Surrogate-model predictions

anatase TiO2, Sr substituting for Ti in the first coordination shell of the Ge-on-Ti substitution
functional: ML-HSE06
association energy for Ge_Ti(0) + Sr_Ti(-2) → Ge_Ti–Sr_Ti(-2): 0.14 eV

monoclinic ZrO2 in P21/c, Li_Zr-Si_Zr complex
functional: estimated HSE06
remark: shallow levels aren't counted
-1/-3 ionization level above the VBM: 1.83 eV

monoclinic HfO2, extra, interstitial Li atom paired with interstitial Li
functional: surrogate HSE06
binding energy with pair and constituents neutral: 0.76 eV

diamond (C), As on C's site next to interstitial Cl
functional: ML-predicted HSE06
binding energy for E_F pinned at the valence band's top: -1.17 eV

cubic InP in F-43m, B at an In site paired with Hf at an In site
functional: ML-predicted HSE06
binding energy with the Fermi level at the conduction band's bottom: -0.01 eV

ZrSiO4 in I41/amd, Sb migration by the interstitial mechanism, zircon-type, charge -1
functional: surrogate HSE06
energy barrier for diffusion (excluding formation): 0.51 eV

CaF2 in Fm-3m, Cl on F's site next to Sb on Ca's site
functional: surrogate HSE06
remark: shallow levels aren't counted
-1/-2 level, VBM-referenced: 8.61 eV

WSe2 in P63/mmc, interstitial Fe diffusion, bulk 2H, charge 0
functional: estimated HSE06
migration energy: 1.04 eV